Estimated by a model fitted to DFT

β-Ga2O3, Sn on the Ga sublattice as a nearest neighbour of Nb occupying one Ga site | estimated HSE06 (remark: shallow levels aren't counted) | transition level below conduction band (+2/+1): 0.96 eV
InGaZnO4 (P2/m), P on the In sublattice immediately neighbouring the V_In defect, an ordered alloy | surrogate HSE06 | binding energy (positive if they attract) (P_In(+2) + v_In(-3) → P_In–v_In(-1)): 2.5 eV
baddeleyite (ZrO2), Cl-on-O substitution in the first coordination shell of Ba occupying one Zr site | ML-HSE06 | complex binding energy, Ba_Zr(0) + Cl_O(+1) → Ba_Zr–Cl_O(+1): 0.87 eV
α-BeO, Be_O-Ga_O complex | estimated HSE06 (remark: shallow levels aren't counted) | ε(+2/+1) above the valence band maximum: 2.72 eV
hexagonal La2O3, F_i interstitial beside P on the O site | surrogate HSE06 | binding energy of the pair in charge state +4: 1.86 eV
α-Al2O3 (R-3c), nearest-neighbor pair of substitutional tin on the aluminum sublattice and a beryllium atom occupying an aluminum site | estimated HSE06 | binding energy (positive if they attract) (between neutral defects): 5.53 eV
rutile TiO2 (P42/mnm), Lu on Ti's site next to Sc on Ti's site | ML-HSE06 (remark: shallow levels aren't counted) | +1/0 level, VBM-referenced: 0.35 eV
wurtzite ZnO (P63mc), Sr on Zn's site next to Ti on Zn's site | ML-HSE06 (remark: shallow levels aren't counted) | transition level for +2/+1 relative to the VBM: 2.37 eV
cubic Y2O3 (Ia-3), K_Y-Mo_Y pair | surrogate HSE06 | binding energy when E_F lies at the conduction band's bottom: -0.49 eV
3C-GaP, interstitial K atom paired with an extra Cr atom between lattice sites at nearest-neighbour distance | ML-estimated HSE06 (remark: shallow levels aren't counted) | transition level below conduction band (+1/0): 0.31 eV
4H-SiC, Sc on the Si sublattice as a nearest neighbour of Sn at a site normally held by C | surrogate HSE06 | fixed-charge binding energy (q = +1): 1.41 eV
silicon, copper atom at an interstitial site next to an iron interstitial | ML-predicted HSE06 (remark: shallow levels aren't counted) | transition level above valence band (+2/+1): 0.29 eV
HfO2 (Pca21), Fe atom at an interstitial site paired with a Ni_i interstitial | estimated HSE06 | pair binding energy (Fe_i(-2) + Ni_i(-1) → Fe_i–Ni_i(-3)): 0.46 eV
LiTaO3 (R3c), interstitial Co atoms, q = 0, rhombohedral | ML-r2SCAN | hopping barrier for long-range diffusion: 0.75 eV
2H-MoS2 (P63/mmc), Ta_Mo-Be_i complex | estimated HSE06 | binding energy (positive if they attract) (Ta_Mo(-1) + Be_i(+2) → Ta_Mo–Be_i(+1)): 0.97 eV
hafnon (HfSiO4), Co interstitial in the first coordination shell of one Ag atom in place of a host Hf atom | ML-HSE06 (remark: shallow levels aren't counted) | thermodynamic +2/+1 level above the valence band: 0.69 eV
rhombohedral LaAlO3, first-neighbour pair formed by a single P atom replacing O and substitutional Be on the Al site | surrogate HSE06 (remark: shallow levels aren't counted) | CBM-referenced depth of ε(+6/+4): 4.36 eV
bixbyite Sc2O3, interstitial Mn atoms with charge +2 | ML-r2SCAN | diffusion barrier: 1.07 eV
zinc-blende GaAs (F-43m), single F atom replacing As as a nearest neighbour of O at a site normally held by As | surrogate HSE06 | neutral-state association energy: 0.98 eV
2H-WSe2 (P63/mmc), tantalum substituting for tungsten beside a silicon atom occupying a tungsten site | estimated HSE06 (remark: shallow levels aren't counted) | ε(-2/-3) referenced to the valence band edge: 1.24 eV
α-Ge, 1NN complex of Ag occupying one Ge site with the F_i defect | ML-predicted HSE06 | complex binding energy, Ag_Ge(0) + F_i(-1) → Ag_Ge–F_i(-1): 0.58 eV
rutile SnO2, one Sb atom in place of a host Sn atom next to W on the Sn sublattice | ML-HSE06 | binding energy of the complex formed via Sb_Sn(+1) + W_Sn(+2) → Sb_Sn–W_Sn(+3): -0.67 eV
wurtzite GaN, substitutional Y on the Ga site paired with the C_Ga substitutional defect at nearest-neighbour distance | surrogate HSE06 (remark: shallow levels aren't counted) | thermodynamic +1/0 level above the valence band: 3.04 eV
In0.5Ga0.5As, with In and Ga in alternate (001) planes (the real alloy is mostly random), nearest-neighbor pair of iron on the gallium site and carbon substituting for gallium | estimated HSE06 | binding energy for all-neutral constituents: 0.62 eV